# Machine-learning estimates for known or invented materials

With ML-r2SCAN meta-GGA, we obtain for Hf2Si on InAlAs2(001) a γ_int of 0.5 J/m^2. With ML-r2SCAN meta-GGA, we obtain for the Co2Si/InGaP2(110) interface a γ_int of 1.3 J/m^2. With ML-r2SCAN meta-GGA, we obtain for the LuSi/CdS(10-10) interface a γ_int of -1.2 J/m^2. With ML-r2SCAN meta-GGA, we obtain for La3Se4 on 4H-SiC(000-1) a γ_int of 2.1 J/m^2. With ML-r2SCAN meta-GGA, we obtain for the Ti3SiC2/β-Ga2O3(100) interface a γ_int of -3.2 J/m^2. Calculations on the ScB2/InAlAs2(001) interface with ML-r2SCAN meta-GGA yield a γ_int of 0.9 J/m^2. Calculations on the NbO/InGaP2(110) interface with ML-r2SCAN meta-GGA yield a γ_int of -0.3 J/m^2. With ML-r2SCAN meta-GGA, we obtain for the Hf2Pd/CdS(0001) interface a γ_int of -0.6 J/m^2. Calculations on the Fe5Si3/Si(100) interface, with interfacial Ir with ML-r2SCAN meta-GGA yield a γ_int of 1.4 J/m^2. With ML-r2SCAN meta-GGA, we obtain for the ScGa2/Si(111) interface, with interfacial Zn a γ_int of 0.6 J/m^2. Calculations on the ZrB2/CdSe(000-1) interface with ML-r2SCAN meta-GGA yield a γ_int of 0.7 J/m^2. Calculations on the LaB6/AlAs(001) interface with ML-r2SCAN meta-GGA yield a γ_int of 1.3 J/m^2. With ML-r2SCAN meta-GGA, we obtain for the MgAg/CdTe(001) interface a γ_int of 0.1 J/m^2. With ML-r2SCAN meta-GGA, we obtain for the Nb/BeTe(110) interface a γ_int of 0.6 J/m^2. With ML-r2SCAN meta-GGA, we obtain for the AgZn/CdS(000-1) interface a γ_int of 0.3 J/m^2. With ML-r2SCAN meta-GGA, we obtain for the Mg2Au/GaN(000-1) interface a γ_int of 1.1 J/m^2. With ML-r2SCAN meta-GGA, we obtain for the Yb3Si5/6H-SiC(0001) interface a γ_int of 2.0 J/m^2. With ML-r2SCAN meta-GGA, we obtain for Pt2Ge on InAlAs2(110) a γ_int of 0.3 J/m^2. Calculations on the V5Si3/β-Ga2O3(100) interface with ML-r2SCAN meta-GGA yield a γ_int of 1.0 J/m^2. With ML-r2SCAN meta-GGA, we obtain for the PdCoO2/6H-SiC(0001) interface a γ_int of -3.8 J/m^2. Calculations on the TaGe2/GaAs(100) interface with ML-r2SCAN meta-GGA yield a γ_int of 1.2 J/m^2. Calculations on NiGe on BP(001) with ML-r2SCAN meta-GGA yield a γ_int of 1.2 J/m^2. Calculations on ZrGa on CdTe(110) with ML-r2SCAN meta-GGA yield a γ_int of 0.4 J/m^2. Calculations on the NbB2/SiGe(110) interface with ML-r2SCAN meta-GGA yield a γ_int of 1.2 J/m^2. Calculations on the ScGa/3C-SiC(110) interface with ML-r2SCAN meta-GGA yield a γ_int of 1.5 J/m^2. Calculations on the NbSn2/3C-SiC(100) interface with ML-r2SCAN meta-GGA yield a γ_int of 2.1 J/m^2. With ML-r2SCAN meta-GGA, we obtain for the Gd3Si5/CdZnTe2(110) interface a γ_int of 0.0 J/m^2. With ML-r2SCAN meta-GGA, we obtain for ScNi2Ga on GaP(110) a γ_int of 0.1 J/m^2. With ML-r2SCAN meta-GGA, we obtain for the Dy/β-Ga2O3(-201) interface a γ_int of -7.0 J/m^2. With ML-r2SCAN meta-GGA, we obtain for the Pd2B/ZnTe(001) interface a γ_int of 0.7 J/m^2. With ML-r2SCAN meta-GGA, we obtain for the Ni3Al/AlP(001) interface a γ_int of 1.0 J/m^2. With ML-r2SCAN meta-GGA, we obtain for W2B on AlGaN2(0001) a γ_int of 2.6 J/m^2.